Task: estimate the ML-r2SCAN+rVV10 result for amorphous Zr48Sc29Ti23 oxide (remark: a learned potential made the glass).
Answer: formation energy -3.63 eV/atom

Task: estimate the ML-r2SCAN+rVV10 result for Ga₁₁Mg₃₆Se₄₈Te₅ glass (remark: a learned potential made the glass).
Answer: formation energy -1.01 eV/atom

Q: What does ML-r2SCAN+rVV10 give for amorphous Ti57Si43 oxide (remark: a learned potential made the glass)?
A: The formation energy is -3.12 eV/atom.

Q: What does ML-r2SCAN+rVV10 give for amorphous As67Ge18Ca15 oxide (remark: a learned potential made the glass)?
A: The formation energy is -1.81 eV/atom.

Task: estimate the ML-r²SCAN result for B₁₄Co₁₄Fe₅₈P₁₄ glass (remark: a learned potential made the glass).
Answer: formation energy -0.09 eV/atom

Task: estimate the ML-r2SCAN+rVV10 result for In₂O₃-ZnO-TiO₂-WO₃ glass (27.1 mol% ZnO, 15.7 mol% WO₃ and 14.3 mol% TiO₂, balance In₂O₃) (remark: a learned potential made the glass).
Answer: formation energy -1.99 eV/atom

Task: estimate the ML-r2SCAN+rVV10 result for amorphous N34Si66 at 2.994 g/cm³ (remark: a learned potential made the glass).
Answer: formation energy -0.41 eV/atom

Task: estimate the ML-r2SCAN+rVV10 result for La₂O₃-HfO₂-TiO₂ glass (35.1 mol% La₂O₃ and 24.3 mol% TiO₂, balance HfO₂) (remark: a learned potential made the glass).
Answer: formation energy -3.71 eV/atom

Q: What does ML-r2SCAN+rVV10 give for C₀.₉₂H₀.₀₈ glass (2.165 g/cc) (remark: a learned potential made the glass)?
A: The formation energy is 0.52 eV/atom.

Q: What does ML-r2SCAN+rVV10 give for P₉Se₅₅Te₃₆ glass (remark: a learned potential made the glass)?
A: The formation energy is 0.09 eV/atom.

Task: estimate the ML-r2SCAN+rVV10 result for Ge₉S₇₀Se₂₁ glass (remark: a learned potential made the glass).
Answer: formation energy 0.01 eV/atom

Q: What does ML-r2SCAN+rVV10 give for Al₂O₃-Ta₂O₅-TiO₂ glass (31.9 mol% TiO₂ and 25.2 mol% Ta₂O₅, balance Al₂O₃) (remark: a learned potential made the glass)?
A: The formation energy is -3.17 eV/atom.

Q: What does ML-r2SCAN+rVV10 give for Ta₂O₅-ZnO-Al₂O₃-Nb₂O₅ glass (34.7 mol% ZnO, 14 mol% Al₂O₃ and 6.6 mol% Nb₂O₅, balance Ta₂O₅) (remark: a learned potential made the glass)?
A: The formation energy is -2.84 eV/atom.

Q: What does ML-r²SCAN give for B₆Co₃₆Fe₂₇P₃₁ glass (remark: a learned potential made the glass)?
A: The formation energy is -0.20 eV/atom.

Q: What does ML-r2SCAN+rVV10 give for Se₅₇Te₄₃ glass (remark: a learned potential made the glass)?
A: The formation energy is 0.10 eV/atom.

Q: What does ML-r2SCAN+rVV10 give for Bi₂O₃-TiO₂-GeO₂ glass (38.8 mol% TiO₂ and 6.2 mol% GeO₂, balance Bi₂O₃) (remark: a learned potential made the glass)?
A: The formation energy is -1.90 eV/atom.

Q: What does ML-r2SCAN+rVV10 give for La₂O₃-HfO₂-Al₂O₃-SiO₂ glass (29.3 mol% La₂O₃, 12.2 mol% SiO₂ and 6.8 mol% Al₂O₃, balance HfO₂) (remark: a learned potential made the glass)?
A: The formation energy is -3.65 eV/atom.

Q: What does ML-r2SCAN+rVV10 give for amorphous Ta62Al26Hf12 oxide (remark: a learned potential made the glass)?
A: The formation energy is -3.15 eV/atom.

Task: estimate the ML-r2SCAN+rVV10 result for amorphous Ge63Ni37 at 1.777 g/cm³ (remark: a learned potential made the glass).
Answer: formation energy 0.12 eV/atom

Q: What does ML-r2SCAN+rVV10 give for Hf₀.₆La₀.₄OxNy glass (N/(N+O) = 0.5) (remark: a learned potential made the glass)?
A: The formation energy is -2.68 eV/atom.

Task: estimate the ML-r²SCAN result for B₃₃Fe₅₆Nb₄P₇ glass (remark: a learned potential made the glass).
Answer: formation energy -0.08 eV/atom

Task: estimate the ML-r²SCAN result for B₁₂Co₉Fe₆₇Zn₁₂ glass (remark: a learned potential made the glass).
Answer: formation energy 0.07 eV/atom

Task: estimate the ML-r2SCAN+rVV10 result for Ga₂O₃-La₂O₃-GeO₂ glass (40 mol% La₂O₃ and 18.2 mol% GeO₂, balance Ga₂O₃) (remark: a learned potential made the glass).
Answer: formation energy -2.79 eV/atom

Q: What does ML-r2SCAN+rVV10 give for amorphous Si82Ti11Zn7 oxide (remark: a learned potential made the glass)?
A: The formation energy is -2.94 eV/atom.

Q: What does ML-r²SCAN give for Fe₇₃P₁₂Pb₁₅ glass (remark: a learned potential made the glass)?
A: The formation energy is 0.08 eV/atom.

Task: estimate the ML-r2SCAN+rVV10 result for SnO₂/Y₂O₃-doped SiO₂ glass (12.2 mol% SnO₂ and 11.1 mol% Y₂O₃) (remark: a learned potential made the glass).
Answer: formation energy -2.97 eV/atom

Task: estimate the ML-r2SCAN+rVV10 result for amorphous Ge43Se44Si13 (remark: a learned potential made the glass).
Answer: formation energy -0.13 eV/atom

Task: estimate the ML-r2SCAN+rVV10 result for B₁₃Ga₁₇S₂₃Ta₄₇ glass (remark: a learned potential made the glass).
Answer: formation energy -0.42 eV/atom

Q: What does ML-r²SCAN give for Co₁₄Fe₅₆Nb₁₅Zr₁₅ glass (remark: a learned potential made the glass)?
A: The formation energy is 0.08 eV/atom.

Task: estimate the ML-r²SCAN result for amorphous Fe64Si15Ni13Ta8 (remark: a learned potential made the glass).
Answer: formation energy -0.04 eV/atom

Task: estimate the ML-r2SCAN+rVV10 result for Hf₃₆Zn₆₄ glass (2.301 g/cc) (remark: a learned potential made the glass).
Answer: formation energy -0.08 eV/atom

Q: What does ML-r2SCAN+rVV10 give for SiO₂-Al₂O₃-HfO₂ glass (19 mol% Al₂O₃ and 6 mol% HfO₂, balance SiO₂) (remark: a learned potential made the glass)?
A: The formation energy is -3.04 eV/atom.